Estimates, from a fitted model

# ML-estimated high-frequency dielectric constant; ML-estimated formation enthalpy [eV/atom]; ML-estimated incompressibility [gigapascals]
Fe3ReS8: 14.8 -0.54 126
orthorhombic Fe2Se3 (iron(III) selenide) (space group P212121): 11.2 -0.35 31.9
CeMn4P12: 20.9 -0.59 130
BeFe2O4 (beryllium ferrite): 4.87 -2.08 194
CdIn2SiAs4: 11.4 -0.24 68
In0.08Ga0.92N: 5.2 -0.66 188
orthorhombic Er0.94V0.06Mn2O5 (space group Pbam): 5.7 -2.64 160